Estimated by a model fitted to DFT

tetragonal silver gallium sulfide (101) covered by cubic cobalt chromite (100)
functional: surrogate r²SCAN+rVV10
work of separation: 1.47 J/m²

cubic boron phosphide (110) covered by matlockite-type barium hydride chloride (001)
functional: surrogate r²SCAN+rVV10
work of separation: 0.32 J/m²